Formula & Functional & Remark & W_sep [J m⁻²] \\
\hline
orthorhombic CuSe2(010) on NaCl-type LiI(110), fit 3 & ML-r²SCAN+rVV10 & this method failed a lab check & 0.3 \\
cubic CuI(111)A on cubic TbHg(100) & ML-r²SCAN+rVV10 & this method failed a lab check & 2.0 \\
half-Heusler YNiSb(100) on orthorhombic Ag2GeS3(010) & ML-r²SCAN+rVV10 & this method failed a lab check & 1.7 \\
tetragonal Pt2Si(101) on trigonal TiTe2(0001) & ML-r²SCAN+rVV10 & this method failed a lab check & 0.9 \\
α-Co2Si(001) on cubic LaAlO3(110), fit 2 & ML-r²SCAN+rVV10 & this method failed a lab check & 1.6 \\
α-CaF2(111) on orthorhombic PdSi(011) & ML-r²SCAN+rVV10 & this method failed a lab check & 0.6 \\
cubic Fe3O4(100) on monoclinic Pt3Si(11-1) & ML-r²SCAN+rVV10 & this method failed a lab check & 2.3 \\
I4/mmm In(110) on Fddd TiGe2(111) & ML-r²SCAN+rVV10 & this method failed a lab check & 1.3 \\